Approximate values from a learned model for possibly hypothetical materials:

Formula  Space group  Functional  Remark  Amorphous limit of the lattice thermal conductivity [W/(m K)]
SrMg4ZnIn8Ni  P6_3/mmc  ML-r²SCAN  probably metallic, and in good metals electrons carry most of the heat  0.442
Sr8Sc2RuRh3S16O  I-4  ML-r²SCAN  -  0.755